Estimates, from a fitted model

Columns: ML-estimated highest optical mode frequency [cm⁻¹]; ML-estimated bulk modulus [GPa]; ML-estimated total thermal conductivity [W/(m K)]; ML-estimated elastic modulus E [gigapascals]; ML-estimated formation enthalpy per atom [eV/atom]
VBrF5 is 776 12 1.15 21 -2.25
Cs2BiO5 is 782 26 0.97 27 -1.13
SrScSi4P7 is 526 70 3.07 110 -0.64
Sr2Fe0.46Ni0.54Te0.91O6 is 755 140 2.63 150 -2.30
In0.14Ga0.86As is 269 71 10.2 100 -0.39
Rb2K2TeSb2F18 is 656 17 0.70 24 -2.58
Ga2CuTe4 is 208 37 3.31 53 -0.38
Gd0.94Eu0.06H3O3 is 3435 71 2.87 80 -2.09
Na2PH3O is 2402 17 1.98 29 -0.78
BaLa2NiO5 is 728 110 2.20 140 -2.99
NiMoPb2O6 is 836 90 1.51 100 -1.58
Al12Nb is 358 90 27.6 130 -0.16
Ge0.98Zr0.0035Hf0.0015Te is 136 36 1.77 53 -0.23
NaMgAsO4 is 910 72 3.44 110 -2.24
Tb2MoIN3 is 771 90 4.48 110 -1.35
S4Bi2O15 is 1275 35 1.56 57 -1.41
AlSeClO3 is 890 29 2.44 55 -1.89
ErCrWO6 is 862 170 2.75 220 -2.79
Sm5Ge3O13 (P63/m) is 806 120 2.95 130 -3.16
YSiRh is 338 130 13.5 170 -1.08
Gd3SiS6Cl (Pnma) is 551 62 1.05 75 -1.96
YbHO2 is 1828 110 4.35 140 -2.79
TiFeBi0.88Sm0.12PbO6 is 709 100 1.63 120 -2.03
FeP0.9Ta0.1S3 (R-3) is 610 33 3.61 48 -0.51
NbPO is 599 220 8.5 250 -1.74
Nb3PTe3 is 394 74 1.59 110 -0.71
BaMn2MoP4 is 418 74 3.75 110 -0.71
Pt0.95Mg0.05Te2 (P-3m1) is 186 61 15.2 78 -0.30
Cs2ReIr9 is 243 130 12.2 170 0.01
Sc2ZnO4 is 663 170 8.7 210 -3.33
SrSn(GeO3)3 is 920 100 2.59 110 -2.19
Sc2Be3V4Se16 is 565 36 1.34 46 -0.90